formula; method; remark; predicted Tauc gap energy ET [eV]
Al0.44Si0.35B0.21O1.675 glass; ML-r²SCAN with HSE06's shift; "a learned potential made the glass; this method failed a lab check"; 6.59
amorphous Cr64Mg36 oxynitride with 38% N; ML-r²SCAN with HSE06's shift; "a learned potential made the glass; this method failed a lab check"; 3.18
melt-quenched amorphous Hf₀.₇₃Zr₀.₁₇Ba₀.₁O₁.₉; ML-r²SCAN with HSE06's shift; "a learned potential made the glass; this method failed a lab check"; 5.40
melt-quenched amorphous silicon boron oxynitride (Si₀.₇₅B₀.₂₅O₁.₀₁₇N₀.₅₇₂); ML-r²SCAN with HSE06's shift; "a learned potential made the glass; this method failed a lab check"; 5.35